Estimated by a model fitted to DFT

baddeleyite-type HfO2, single Zr atom replacing Hf with a single H interstitial as its nearest neighbour by estimated HSE06 -> binding energy, neutral complex from neutral partners 0.21 eV